Machine-learning estimates, not calculations

tungstenite (WS2) (P63/mmc), Ge_W-Ti_W complex | ML-HSE06 | charge-conserving binding energy for Ge_W(0) + Ti_W(-1) → Ge_W–Ti_W(-1): 0.11 eV
monoclinic ZrO2 (P21/c), single O interstitial next to Sc on the Zr sublattice | ML-predicted HSE06 | binding energy (attraction positive) for Sc_Zr(-1) + O_i(+2) → Sc_Zr–O_i(+1): 0.83 eV
zinc-blende GaP, K at a Ga site paired with substitutional N on the P sublattice | ML-estimated HSE06 | binding energy with the Fermi level at mid-gap: 0.98 eV
cuprite Cu2O, C_O-Cl_O complex | estimated HSE06 | neutral binding energy: 1.16 eV
α-SnO (P4/nmm), Be_i-H_i pair | ML-estimated HSE06 | pair binding energy for a Fermi level at the valence band's top: -0.28 eV
zinc-blende AlAs (F-43m), C on As's site next to Si on Al's site | ML-estimated HSE06 | binding energy for E_F pinned at mid-gap: 0.51 eV
4H-SiC (P63mc), Be on Si's site next to vanadium (V, which isn't a vacancy) on Si's site | ML-HSE06 hybrid DFT | association energy (energy released on pairing) for EF at the CBM: -0.84 eV
β-Ga2O3, Na_i interstitial beside an extra, interstitial Ga atom | ML-estimated HSE06 | fixed-charge binding energy for Ga_i(+1) + Na_i(+1) → Ga_i–Na_i(+2): -0.18 eV
m-HfO2, Ba_Hf-P_Hf complex | estimated HSE06 | energy lowering upon pairing, Ba_Hf(-2) + P_Hf(+1) → Ba_Hf–P_Hf(-1): 1.6 eV
h-BN, Hf_B-Li_B complex | ML-predicted HSE06 | binding energy (positive if they attract) (Hf_B(0) + Li_B(-2) → Hf_B–Li_B(-2)): 1.14 eV
zinc-blende ZnS, interstitial O atom as a nearest neighbour of interstitial Ni | ML-HSE06 | binding energy (attraction positive) for Ni_i(+2) + O_i(0) → Ni_i–O_i(+2): 0.48 eV
α-quartz SiO2 (P3221), 1NN complex of an extra Cu atom between lattice sites with Sc on the Si sublattice | ML-estimated HSE06 | binding energy (positive if they attract) (Sc_Si(-1) + Cu_i(+1) → Sc_Si–Cu_i(0)): 1.56 eV
zinc-blende GaAs, nearest-neighbour pair of the K_i defect and N on the As sublattice | surrogate HSE06 | binding energy (positive if they attract) (N_As(0) + K_i(+1) → N_As–K_i(+1)): -0.03 eV
HfZrO4 (Pc), substitutional La on the Zr site immediately neighbouring Zr substituting for O, an ordered alloy | ML-estimated HSE06 | binding energy (positive if they attract) (La_Zr(0) + Zr_O(+6) → La_Zr–Zr_O(+6)): 1.24 eV
wurtzite AlN, Fe_Al-Na_i complex | estimated HSE06 | binding energy (positive if they attract) (between neutral defects): 3.23 eV
zinc-blende GaSb, nearest-neighbor pair of a Si atom occupying a Sb site and substitutional Mg on the Ga sublattice | ML-HSE06 | stabilization energy of the pair in Mg_Ga(-1) + Si_Sb(-1) → Mg_Ga–Si_Sb(-2): -0.24 eV
MgO (Fm-3m), Zn_Mg substitution paired with a F atom at an interstitial site | estimated HSE06 | binding energy of the neutral pair: 0.57 eV
CuAu-I ordered InGaAs2 (P-4m2), K_In substitutional defect and an extra N atom between lattice sites side by side, an ordered alloy | ML-estimated HSE06 | reaction energy gain for K_In(0) + N_i(+1) → K_In–N_i(+1): 0.74 eV
InGaZnO4 (P2/m), Mg on Zn's site next to P on In's site, an ordered alloy | surrogate HSE06 | binding energy (positive if they attract) (Fermi level at mid-gap): 0.1 eV
diamond cubic Si, Fe_i-Na_i complex | ML-HSE06 | defect-pair binding energy for Fe_i(+1) + Na_i(+1) → Fe_i–Na_i(+2): -0.25 eV
cubic InP (F-43m), pair made of substitutional As on the In site and a vanadium interstitial defect | ML-HSE06 | binding energy Eb (positive if bound) for (As_In-vanadium_i) (q = +3) formed from As_In (q = +1) + vanadium_i (q = +2): 0.46 eV
α-Al2O3 (R-3c), Fe_Al-N_O pair | surrogate HSE06 | E_B (neutral): 0.58 eV
zinc-blende ZnTe, Al on Zn's site next to Re on Zn's site | ML-estimated HSE06 | energy gain upon Al_Zn(+1) + Re_Zn(-1) → Al_Zn–Re_Zn(0): 0.41 eV
wurtzite GaN, Zr substituting for Ga directly beside a single F interstitial | surrogate HSE06 | E_B (neutral): 3.56 eV